At the ML-r2SCAN+rVV10 level, YNiSb(110) [F-43m] on rubidium iodate (11-20) [R3m] (remark: this method failed a lab check) shows an interfacial work of separation of 1.53 J/m². According to ML-r2SCAN meta-GGA, amorphous Fe58Cr20Co13B9 (remark: a learned potential made the glass) has a ρ of 7.43 g/cc. According to ML-r2SCAN and HSE06, LaCs3F6 in C2/m has an εs of 8.5. According to ML-HSE06 + SOC, GaAs0.5625Sb0.4375/In0.125Al0.75Ga0.125As, coherently strained to (001)-oriented GaAs (remark: this method failed a lab check) has a conduction band lineup (In0.125Al0.75Ga0.125As measured from GaAs0.5625Sb0.4375) of 0.03 eV.